According to ML-r²SCAN, Sn and Cr on each other's sites in Sn3CrS4 (P-43m) (charge: 0) has a site-exchange energy for two neighboring atoms of 1.38 eV.

According to ML-r²SCAN, InPtTa₆(100) surface (Pm-3, no. 200) has a work function of 4.22 eV.

According to ML-r²SCAN, Au₃Mg₅K₂ (I4/mmm, no. 139) has a shear modulus of 11.2 GPa.

According to ML-r2SCAN+rVV10, Cu₂HgGeS₄(001) with a CdO(100) overlayer (remark: this method failed a lab check) has an ideal work of separation (W_sep) of 0.74 J m⁻².

At the ML-r²SCAN level, Sr2PdSi3 (Fmmm) shows a shear modulus of 44.4 GPa.

According to an ML model of a dielectric-dependent hybrid with spin–orbit coupling, the interface of β-Al₁.₂₅Ga₀.₇₅O₃ with β-Al₁.₅Ga₀.₅O₃ grown on β-Al₁.₂₅In₀.₅Ga₀.₂₅O₃(001) (remark: this method failed a lab check) has a CBO (β-Al₁.₅Ga₀.₅O₃ − β-Al₁.₂₅Ga₀.₇₅O₃) of 0.16 eV.

According to ML-r²SCAN, Ta₃Ti/a-HfO₂, with 4.5 O/nm² at the interface (remark: a learned potential made the glass; this method failed a lab check) has an effective work function (EWF) of 3.81 eV.

According to ML-GGA-PBEsol, Hf₄GeSi₃(011) surface (P2₁/m, no. 11) has a work function of 4.04 eV.

According to ML-r²SCAN, calcium manganese pyrophosphate (CaMnP₂O₇) (R-3, no. 148) has a compression modulus of 89 GPa.

According to ML-HSE, a Bi-on-Pt antisite (BiPt) in PtBi₂O₅ (Cmc2₁, no. 36) (remark: further charges may be stable) has a (+/0) charge transition level above the VBM of 0.62 eV.

According to ML-r²SCAN, IrSc₃Te (Cmcm, no. 63) has a plasma frequency of 2.22 eV.

According to ML-r²SCAN, Hf₅Si₃ on InAlP₂(001) has an interface energy of 0.09 J m⁻².